A fitted model's guesses for possibly hypothetical materials (not calculations)

Calculations on CaSc₂Ge₃P₂S₁₂ (P1) with ML-HSE06 yield a predicted band gap of 2.53 eV.

Calculations on C26H20N2 (C2) with ML-r²SCAN+rVV10 yield a hole mass of 6.2 m_e.

Calculations on K₂Y₃MoC₈N₁₁ (P4/mmm) (temperature: 300) with ML-r²SCAN+rVV10 yield a mean lattice thermal conductivity with one isotope of each element at 300 K by the Boltzmann equation in r2SCAN of 1.78 W/(m K).

Calculations on the AlGaAs (43.75% Al)/AlSb heterojunction, pseudomorphic on GaAs(001) with ML-HSE06 with spin–orbit coupling (remark: this method failed a lab check) yield an electron barrier from the first layer into the second of -0.38 eV.

With ML-r²SCAN with HSE06 band edges, we obtain for the point defect As_S in Cs₅Be₃V₅Cu₂S₁₅ (Immm) (remark: further charges may be stable) a transition level above valence band (0/-1) of 1.07 eV.

With ML-r²SCAN+rVV10, we obtain for SbP₂O₆F₂ (P3̄) a shear modulus of 18.6 GPa.

Calculations on non-crystalline 52.7Al₂O₃–22.7La₂O₃–18.2SiO₂–6.4Ta₂O₅ (mol%) with ML-r2SCAN (remark: a learned potential made the glass) yield a formation energy of -3.28 eV/atom.

With ML-r2SCAN, we obtain for Hf5Sc2Mn3 (Fd-3m) a shear modulus of 48.6 GPa.